Machine-learning estimates, not calculations

crystal & symmetry & system & theory & result \\
\hline
wurtzite AlN & P63mc & manganese on the aluminum site paired with yttrium on the aluminum site & ML-estimated HSE06 & complex binding energy, Mn_Al(+2) + Y_Al(0) → Mn_Al–Y_Al(+2) 0.17 eV \\
4H-SiC & - & Pd_C-Cr_i pair & estimated HSE06 & binding energy associated with Pd_C(+1) + Cr_i(+1) → Pd_C–Cr_i(+2) 1.16 eV \\
rock-salt MgO & - & 1NN complex of one Ca atom in place of a host Mg atom with C substituting for Mg & ML-estimated HSE06 & binding energy (positive if they attract) (C_Mg(-1) + Ca_Mg(0) → C_Mg–Ca_Mg(-1)) 0.55 eV \\
ferroelectric orthorhombic HfO2 & - & complex of Lu in place of one Hf atom and Lu replacing a Hf atom & ML-predicted HSE06 & binding energy of the -2 complex -0.15 eV \\
wurtzite ZnO & P63mc & complex of substitutional boron on the zinc sublattice and a Sc_Zn substitution & ML-HSE06 & pair binding energy at total charge +2 -0.31 eV \\
β-Ga2O3 & C2/m & Al in place of one Ga atom paired with W in place of one Ga atom & ML-estimated HSE06 & binding energy (positive if they attract) (Al_Ga(0) + W_Ga(+1) → Al_Ga–W_Ga(+1)) -0.05 eV \\
InGaZnO4 & P2/m & Sr on the In sublattice next to Na at a site normally held by Zn, an ordered alloy & ML-predicted HSE06 & binding energy evaluated at the valence band's top 0.29 eV \\
In0.5Ga0.5As, with In and Ga in alternate (001) planes (the real alloy is mostly random) & - & Na on Ga's site next to Zn on Ga's site & surrogate HSE06 & binding energy associated with Na_Ga(0) + Zn_Ga(-1) → Na_Ga–Zn_Ga(-1) 0.11 eV \\
bixbyite Y2O3 & - & Mo on the Y sublattice adjacent to an extra Cu atom between lattice sites & estimated HSE06 & association energy for Mo_Y(0) + Cu_i(+1) → Mo_Y–Cu_i(+1) 0.66 eV \\
3C-GaP & - & Ge_Ga-Na_Ga pair & surrogate HSE06 & pair binding energy (Ge_Ga(+1) + Na_Ga(-1) → Ge_Ga–Na_Ga(0)) 0.52 eV \\
wurtzite GaN & - & missing Ga atom paired with a Cl atom at an interstitial site & estimated HSE06 & energy released by the reaction v_Ga(-2) + Cl_i(+1) → v_Ga–Cl_i(-1) 3.93 eV \\
tetragonal SrTiO3 & I4/mcm & Al occupying one Ti site and S substituting for O side by side & ML-estimated HSE06 & defect-pair binding energy for Al_Ti(-1) + S_O(+4) → Al_Ti–S_O(+3) 0.92 eV \\
tetragonal GeO2 & - & C at a site normally held by O immediately neighbouring C occupying one O site & estimated HSE06 & binding energy in the neutral charge state 3.29 eV \\
HfZrO4 & Pc & Sc_Hf-W_Hf complex, an ordered alloy & ML-HSE06 & binding energy (positive if they attract) (Sc_Hf(-1) + W_Hf(0) → Sc_Hf–W_Hf(-1)) 0.02 eV \\
rutile SnO2 & - & N occupying one O site directly beside substitutional Y on the Sn site & surrogate HSE06 & reaction energy gain for N_O(+4) + Y_Sn(-1) → N_O–Y_Sn(+3) 2.13 eV \\
cubic diamond (C) & - & Ge on the C site paired with H in place of one C atom & ML-HSE06 & binding energy (positive if they attract) (Ge_C(0) + H_C(-1) → Ge_C–H_C(-1)) 2.97 eV \\
β-Si3N4 & P63/m & B on Si's site next to interstitial Cr & surrogate HSE06 & binding energy with the Fermi level at the conduction band's bottom -0.35 eV \\
SiGe, ordered as zinc blende (the real alloy is random) & - & As_Si substitutional defect adjacent to Ni substituting for Si & surrogate HSE06 & equilibrium binding energy at mid-gap 0.32 eV \\
baddeleyite (ZrO2) & - & B_Zr-Si_Zr complex & estimated HSE06 & neutral binding energy 0.91 eV \\
alpha-Ge & - & extra, interstitial H atom beside an O_Ge substitution & surrogate HSE06 & binding energy of the neutral pair 2.19 eV \\
h-BN & P63/mmc & first-neighbour pair formed by a single F interstitial and Si substituting for N & surrogate HSE06 & binding energy when E_F lies at the conduction band's bottom -0.21 eV \\
2H-WSe2 & P63/mmc & O_Se-Ti_W complex & surrogate HSE06 & complex binding energy, O_Se(0) + Ti_W(0) → O_Se–Ti_W(0) 0.4 eV \\
α-Al2O3 & - & extra Be atom between lattice sites in the first coordination shell of the O interstitial & ML-estimated HSE06 & neutral complex dissociation energy 6.22 eV \\
zinc-blende GaAs & F-43m & Cd_Ga-Te_As pair & ML-HSE06 & association energy for Cd_Ga(-1) + Te_As(+1) → Cd_Ga–Te_As(0) 0.43 eV \\